# Surrogate-model predictions (not simulated directly)

ML-r²SCAN run on Ca2GaPN4 in I-4 finished: elastic modulus (E) = 170 GPa
ML-r²SCAN run on Y5Pt2Bi in I4/mcm finished: elastic modulus (E) = 62 GPa
ML-r²SCAN run on Ba5Mo3O14 in R-3m finished: elastic modulus (E) = 104 GPa
ML-r2SCAN+rVV10 run on Si22H12MnO8 in P-1 finished: elastic modulus (E) = 46.8 GPa
ML-r²SCAN run on Y2NiAl2 in Immm finished: elastic modulus (E) = 99 GPa
ML-r2SCAN+rVV10 run on NaGa2AgTe2O2 in I-4 finished: elastic modulus (E) = 44.3 GPa
ML-r2SCAN+U run on Lu2TiO5 in I-4 finished: elastic modulus (E) = 163 GPa
ML-r²SCAN run on NaYPd6Se8 in Pm-3 finished: elastic modulus (E) = 72 GPa